Surrogate-model predictions

Within ML-r2SCAN+rVV10, TaAs (101)/RbLuS2 (0001) (remark: this method failed a lab check: work of separation) is found to have an interfacial work of separation of 0.48 J/m2.
Within ML-r2SCAN+rVV10, PrOI (001)/RbDyS2 (0001) is found to have an interfacial work of separation of 0.14 J/m2.
Within ML-r2SCAN+rVV10, TaN (11-20) (P-6m2)/VRh3 (110) is found to have an interfacial work of separation of 4.09 J/m2.
Within ML-r2SCAN+rVV10, Nb3Te4 (10-10)/Pd7Se2 (001) is found to have an interfacial work of separation of 1.9 J/m2.
SrAg5 (0001)/TiTc (100) was studied in ML-r2SCAN+rVV10, where its interfacial work of separation equals 2.42 J/m2.
Within ML-r2SCAN+rVV10, ZrB12 (100)/CaZnF4 (001) (remark: this method failed a lab check: work of separation) is found to have an interfacial work of separation of 1.26 J/m2.
Within ML-r2SCAN+rVV10, LaPt2 (110)/TaC (100) is found to have an interfacial work of separation of 2.46 J/m2.
Ga2AsP (100) [zincblende (110)]/TiO2 (101) (P42/mnm) was studied in ML-r2SCAN+rVV10, where its interfacial work of separation equals 0.58 J/m2.
Within ML-r2SCAN+rVV10, Im-3m V(110) on P63/mcm Ti5Si3(0001) is found to have an interfacial work of separation of 4.48 J/m2.
Within ML-r2SCAN+rVV10, Fm-3m PtIn2(111) on Im-3m Mo(110) is found to have an interfacial work of separation of 2.68 J/m2.
Within ML-r2SCAN+rVV10, VTc (110)/Zn2SnO4 (001) [spinel (100)] (remark: this method failed a lab check: work of separation) is found to have an interfacial work of separation of 2.24 J/m2.
Fm-3m Pd(100) on I4mm Pb2ZrTiO6(110) [perovskite (100)] was studied in ML-r2SCAN+rVV10 (remark: this method failed a lab check: work of separation), where its interfacial work of separation equals 1.44 J/m2.
Within ML-r2SCAN+rVV10, Y5Ge3 (0001)/Cr2AlC (0001) is found to have an interfacial work of separation of 3.36 J/m2.
Within ML-r2SCAN+rVV10, Pm (0001)/hexagonal ZnS (10-10) (remark: this method failed a lab check: work of separation) is found to have an interfacial work of separation of 2.05 J/m2.
Cmc21 Sr2Nb2O7(010) on P21/c Pb2O3(100) was studied in ML-r2SCAN+rVV10, where its interfacial work of separation equals 0.97 J/m2.
Mn2Au (001)/Zn (0001) was studied in ML-r2SCAN+rVV10, where its interfacial work of separation equals 2.49 J/m2.
Zr (0001) on a RuO2 (101) substrate was studied in ML-r2SCAN+rVV10 (remark: this method has passed no lab check, and failed one on pairs that react), where its interfacial work of separation equals 6.05 J/m2.
Within ML-r2SCAN+rVV10, Pm-3m HfRu(111) on P6422 TaSi2(0001) is found to have an interfacial work of separation of 5.06 J/m2.
NbIr (101)/Bi (01-12) was studied in ML-r2SCAN+rVV10, where its interfacial work of separation equals 2.27 J/m2.
P-4m2 AlInP2(100) [zincblende (110)] on Pm-3m ScF3(110) was studied in ML-r2SCAN+rVV10, where its interfacial work of separation equals 1.37 J/m2.
Within ML-r2SCAN+rVV10, Nb2AlC (0001)/RuO2 (101) is found to have an interfacial work of separation of 5.26 J/m2.
ZrTe2 (0001)/CsCuO (100) was studied in ML-r2SCAN+rVV10 (remark: this method failed a lab check: work of separation), where its interfacial work of separation equals 0.47 J/m2.
Within ML-r2SCAN+rVV10, Mo (110)/CuInS2 (110) (remark: this method failed a lab check: work of separation) is found to have an interfacial work of separation of 2.6 J/m2.
Within ML-r2SCAN+rVV10, hexagonal C (0001)/MgO (100) (remark: this method failed a lab check: work of separation) is found to have an interfacial work of separation of 0.41 J/m2.
Ir (111) on an YB-terminated YB2 (11−21) substrate was studied in ML-r2SCAN+rVV10 (remark: this method has passed no lab check, and failed one on pairs that react), where its interfacial work of separation equals 4.56 J/m2.
Within ML-r2SCAN+rVV10, Tl (0001) on a CaZrO3 (001) substrate (remark: this method failed a lab check: a work of adhesion's change between two substrates) is found to have an interfacial work of separation of 0.52 J/m2.
Within ML-r2SCAN+rVV10, Cmce P(010) on F-43m ZnS(100) is found to have an interfacial work of separation of 0.37 J/m2.
Within ML-r2SCAN+rVV10, HfB2 (10-11)/ZrRu (100) is found to have an interfacial work of separation of 4.59 J/m2.
Mo (110)/HfRu (100) was studied in ML-r2SCAN+rVV10, where its interfacial work of separation equals 5.16 J/m2.
Fm-3m Cu(111) on P21212 Pd7Se4(010) was studied in ML-r2SCAN+rVV10, where its interfacial work of separation equals 2.55 J/m2.
Within ML-r2SCAN+rVV10, P63/mmc WB2(0001) on Pm-3m TiIr3(111) is found to have an interfacial work of separation of 6.01 J/m2.
Within ML-r2SCAN+rVV10, Be2C (111)/ilmenite-type CaSnO3 (01-12) is found to have an interfacial work of separation of 1.62 J/m2.